Surrogate-model predictions

crystal	space group	system	method	remark	result
BN	F-43m	C_B-Ge_B complex	surrogate HSE06	shallow levels aren't counted	+2/0 ionization level above the VBM 4.04 eV
baddeleyite (ZrO2)	-	vacancy of O next to a vacancy of Zr	estimated HSE06	-	binding energy (positive if they attract) (Fermi level at the conduction band's bottom) 0.35 eV
zinc-blende SiC	-	beryllium at a silicon site paired with a Ge_Si substitution	ML-estimated HSE06	shallow levels aren't counted	E(-1/-2) − E_VBM 1.29 eV
monoclinic HfO2	-	Lu substituting for Hf adjacent to the Hf monovacancy	estimated HSE06	-	energy released by the reaction Lu_Hf(-1) + v_Hf(+1) → Lu_Hf–v_Hf(0) 0.6 eV